In$_{x}$Ga$_{1-x}$As (x = 0.125)/In$_{0.5625}$Al$_{0.4375}$As$_{0.625}$P$_{0.375}$ heterostructure, pseudomorphic on InAs$_{0.875}$P$_{0.125}$(001) by ML-HSE06 + SOC (remark: this method failed a lab check) -> electron barrier from In$_{0.125}$Ga$_{0.875}$As into In$_{0.5625}$Al$_{0.4375}$As$_{0.625}$P$_{0.375}$ 0.56 eV
GaAs0.5625P0.3125Sb0.125/In0.3125Ga0.6875P on AlP(001) by ML-HSE06 + SOC (remark: this method failed a lab check) -> electron barrier from GaAs$_{0.5625}$P$_{0.3125}$Sb$_{0.125}$ into In$_{0.3125}$Ga$_{0.6875}$P 0.01 eV
In$_{x}$Ga$_{1-x}$As (x = 0.6875)/In$_{0.3125}$Ga$_{0.6875}$As$_{0.9375}$P$_{0.0625}$ heterostructure, pseudomorphic on GaAs(001) by ML-HSE06 + SOC (remark: this method failed a lab check) -> electron barrier from In$_{0.6875}$Ga$_{0.3125}$As into In$_{0.3125}$Ga$_{0.6875}$As$_{0.9375}$P$_{0.0625}$ 0.26 eV
AlAs$_{1-x}$Sb$_{x}$ (x = 0.8125)/In$_{0.375}$Al$_{0.625}$As$_{0.4375}$Sb$_{0.5625}$ heterostructure, pseudomorphic on InAs(110) by ML-HSE06 + SOC (remark: this method failed a lab check) -> electron barrier from AlAs$_{0.1875}$Sb$_{0.8125}$ into In$_{0.375}$Al$_{0.625}$As$_{0.4375}$Sb$_{0.5625}$ -0.27 eV
Al$_{x}$Ga$_{1-x}$N (x = 0.3125)/In$_{x}$Al$_{1-x}$N (x = 0.0625) heterostructure, pseudomorphic on Cd$_{0.25}$Zn$_{0.75}$O(0001) by ML-HSE06 + SOC (remark: this method failed a lab check) -> electron barrier from Al$_{0.3125}$Ga$_{0.6875}$N into In$_{0.0625}$Al$_{0.9375}$N 0.64 eV
Al$_{x}$Ga$_{1-x}$As (x = 0.5625)/Al$_{0.875}$Ga$_{0.125}$As$_{0.5625}$P$_{0.4375}$ heterostructure, pseudomorphic on AlAs(001) by ML-HSE06 + SOC (remark: this method failed a lab check) -> electron barrier from Al$_{0.5625}$Ga$_{0.4375}$As into Al$_{0.875}$Ga$_{0.125}$As$_{0.5625}$P$_{0.4375}$ -0.38 eV
MgS/Hg0.0625Zn0.9375Se0.9375Te0.0625 on ZnSe(001) by ML-HSE06 + SOC (remark: this method failed a lab check) -> electron barrier from MgS into Hg$_{0.0625}$Zn$_{0.9375}$Se$_{0.9375}$Te$_{0.0625}$ -0.74 eV
In$_{0.375}$Al$_{0.4375}$Ga$_{0.1875}$As/Hg$_{0.375}$Zn$_{0.0625}$Mg$_{0.5625}$Se heterostructure, pseudomorphic on In$_{0.375}$Al$_{0.625}$P(001) by ML-HSE06 + SOC (remark: this method failed a lab check) -> electron barrier from In$_{0.375}$Al$_{0.4375}$Ga$_{0.1875}$As into Hg$_{0.375}$Zn$_{0.0625}$Mg$_{0.5625}$Se -0.61 eV
InAs0.9375P0.0625/In0.625Al0.1875Ga0.1875As0.5Sb0.5 on InAs(001) by ML-HSE06 + SOC (remark: this method failed a lab check) -> electron barrier from InAs$_{0.9375}$P$_{0.0625}$ into In$_{0.625}$Al$_{0.1875}$Ga$_{0.1875}$As$_{0.5}$Sb$_{0.5}$ 0.51 eV
AlSb/Hg$_{0.0625}$Zn$_{0.9375}$Se$_{0.125}$Te$_{0.875}$ heterostructure, pseudomorphic on InAs$_{0.625}$P$_{0.375}$(001) by ML-HSE06 + SOC (remark: this method failed a lab check) -> electron barrier from AlSb into Hg$_{0.0625}$Zn$_{0.9375}$Se$_{0.125}$Te$_{0.875}$ -0.07 eV
GaAs$_{1-x}$P$_{x}$ (x = 0.3125)/InAs$_{1-x}$P$_{x}$ (x = 0.375) heterostructure, pseudomorphic on Ge(110) by ML-HSE06 + SOC (remark: this method failed a lab check) -> electron barrier from GaAs$_{0.6875}$P$_{0.3125}$ into InAs$_{0.625}$P$_{0.375}$ -0.49 eV
InP/ZnSe$_{1-x}$Te$_{x}$ (x = 0.375) heterostructure, pseudomorphic on InP(001) by ML-HSE06 + SOC (remark: this method failed a lab check) -> electron barrier from InP into ZnSe$_{0.625}$Te$_{0.375}$ 0.50 eV
Si/GaP$_{1-x}$Sb$_{x}$ (x = 0.5) heterostructure, pseudomorphic on GaAs(110) by ML-HSE06 + SOC (remark: this method failed a lab check) -> electron barrier from Si into GaP$_{0.5}$Sb$_{0.5}$ 0.49 eV
Al$_{x}$Ga$_{1-x}$Sb (x = 0.1875)/Al$_{x}$Ga$_{1-x}$As (x = 0.125) heterostructure, pseudomorphic on Ge(110) by ML-HSE06 + SOC (remark: this method failed a lab check) -> electron barrier from Al$_{0.1875}$Ga$_{0.8125}$Sb into Al$_{0.125}$Ga$_{0.875}$As 0.17 eV
In$_{0.5}$Al$_{0.1875}$Ga$_{0.3125}$P/Hg$_{x}$Zn$_{1-x}$S (x = 0.25) heterostructure, pseudomorphic on ZnSe$_{0.9375}$Te$_{0.0625}$(001) by ML-HSE06 + SOC (remark: this method failed a lab check) -> electron barrier from In$_{0.5}$Al$_{0.1875}$Ga$_{0.3125}$P into Hg$_{0.25}$Zn$_{0.75}$S -0.56 eV
GaP/In$_{0.125}$Al$_{0.375}$Ga$_{0.5}$As$_{0.4375}$P$_{0.5625}$ heterostructure, pseudomorphic on Ge(110) by ML-HSE06 + SOC (remark: this method failed a lab check) -> electron barrier from GaP into In$_{0.125}$Al$_{0.375}$Ga$_{0.5}$As$_{0.4375}$P$_{0.5625}$ 0.17 eV